Surrogate-model predictions

We ran surrogate r2SCAN+rVV10 on Cmcm Zr3AlN(001) on Pm-3m YPt3(100) and found that its work per unit area to separate the interface into two free surfaces is 5.2 J m-2. We ran surrogate r2SCAN+rVV10 on tetragonal W₅Si₃ (101) with a tetragonal TiSb₂ (112) overlayer and found that its work per unit area to separate the interface into two free surfaces is 2.54 J m-2.